Predictions of a model fitted to DFT for known or invented materials (not first-principles results)

Calculations on C$_{4}$Ti$_{3}$Y (Pm-3m) with ML-r²SCAN (remark: probably metallic, and in good metals electrons carry most of the heat) yield a lower limit of lattice thermal conductivity of 2.15 W/mK.
Calculations on IrS$_{2}$Y$_{3}$ (I4/mmm) with ML-r²SCAN+rVV10 yield an elastic stiffness constant C$_{11}$ of 156 GPa.
Calculations on As$_{3}$Bi$_{5}$Li$_{10}$S$_{20}$Sb$_{2}$ (P6$_{3}$mc) with ML-r²SCAN yield a r²SCAN energy gap without spin-orbit interaction of 1.57 eV.
Calculations on YMn2N2 (I4/mmm) with ML-r²SCAN yield an elastic stiffness constant C$_{44}$ of 64.7 GPa.